Surrogate-model predictions

Compound  Method  Remark  Work of interfacial separation [J m-2]
Sn(100)/Sc5Ge3(10-10)  ML-r2SCAN+rVV10  -  2.12
TiB2(10-12)/Na2PtO2(010)  ML-r2SCAN+rVV10  this method failed a lab check: work of separation  1.9
HfB12(111)/ZrGe2(010)  ML-r2SCAN+rVV10  -  4.08
FeAl3Si2(001)/SrHg(100)  ML-r2SCAN+rVV10  -  2.14
P-62m Pd2Ge(11-21) on Pm-3m CuAu3(111)  ML-r2SCAN+rVV10  -  2.41
ZrS(001)/OsP2(010)  ML-r2SCAN+rVV10  this method failed a lab check: work of separation  1.29
P63/mmc Hf(0001) on I4/m Ga2Te5(101)  ML-r2SCAN+rVV10  this method failed a lab check: work of separation  2.85
PdGa(100)/SnO2(100)  ML-r2SCAN+rVV10  this method failed a lab check: work of separation  1.33
Zr2Ni(110)/ThIr5(0001)  ML-r2SCAN+rVV10  -  6.78
Pna21 MgGeN2(010) on P2/c YTaO4(001)  ML-r2SCAN+rVV10  -  2.47
Ba3P4(010)/Cu2CdSiS4(010)  ML-r2SCAN+rVV10  -  0.69
Pm-3m ScRh3(111) on I41/amd NbBO4(100)  ML-r2SCAN+rVV10  this method failed a lab check: work of separation  1.79
NdZn(110)/K2S(111)  ML-r2SCAN+rVV10  this method failed a lab check: work of separation  0.42
V2AlC(0001)/NiSi2(111)  ML-r2SCAN+rVV10  -  4.09
LuN(100)/CuBr(110)  ML-r2SCAN+rVV10  -  0.94
Pnma SrY2O4(001) on Fm-3m SnTe(100)  ML-r2SCAN+rVV10  -  0.74
cubic La(100)/BaNb4O6(001)  ML-r2SCAN+rVV10  -  2.48
SrZnF4(001)/Ge(110)  ML-r2SCAN+rVV10  -  0.37
In2Ge2O7(010)/CeO2(111)  ML-r2SCAN+rVV10  -  1.15
Cu3Sn(021)/Ru(10-10)  ML-r2SCAN+rVV10  -  4.21
YRh2(110)/Bi2O3(010)  ML-r2SCAN+rVV10  this method failed a lab check: work of separation  1.94
Ni3Sn4(100)/CaZnF4(001)  ML-r2SCAN+rVV10  this method failed a lab check: work of separation  0.73
SrSnO3(010)/Mg3NF3(100)  ML-r2SCAN+rVV10  -  3.23
AlF3(0001)/TeO3(0001)  ML-r2SCAN+rVV10  -  1.91